Approximate values from a learned model for real and hypothetical materials.

ML-DFT (r2SCAN) run on a-Si-H-Fe-N (32 at.% H, 14 at.% Fe and 12 at.% N, balance Si, 2.728 g/cc) (remark: a learned potential made the glass) finished: static k value = 14.4
ML-hybrid DFT (HSE06) run on F18H6SeTiZn2 (Fmm2, no. 42) finished: estimated band gap = 5.35 eV
ML-DFT (r2SCAN) run on amorphous W-Ta-Fe alloy (18 at.% Ta and 9 at.% Fe, balance W) (remark: a learned potential made the glass; the modulus is about 15% above a fully relaxed glass's) finished: Young's modulus = 204 GPa
ML-r2SCAN+rVV10 with HSE06 band edges run on Ta(110) coating on YOF(0001) finished: E_c − E_F at the interface = 2.40 eV
ML-DFT (r2SCAN) run on Sc4Ni2Ga5 (P2/m), (101) surface finished: ΔE_H2O* (r2SCAN) = -0.87 eV
ML-r2SCAN+U run on HO5PS (C2/c, no. 15) finished: G-modulus = 28.8 GPa
ML-r2SCAN+rVV10 run on CdCl2S4SnTi (P3m1, no. 156) finished: estimated band gap = 0.68 eV
ML-DFT (r2SCAN) run on BaK2O4Rh (I-4m2, no. 119) (remark: without LO-TO splitting) finished: top zone-centre optical mode = 681 cm⁻¹
ML-DFT (r2SCAN) run on Bi2CsHf4NaO12 (C2, no. 5) finished: hole effective mass = 4.8 m₀
ML-DFT (r2SCAN) run on C6Ga3Nb (Pm-3m, no. 221), (2 2 1) facet finished: surface energy σ = 0.30 J m-2
ML-r2SCAN+U run on CrF6Hg (C2/m, no. 12), (0 0 1) facet finished: surface energy σ = 0.19 J m-2
ML-DFT (r2SCAN) run on Sc3Zn2Co7 (R-3m), (10-14) surface finished: surface energy σ = 2.03 J m-2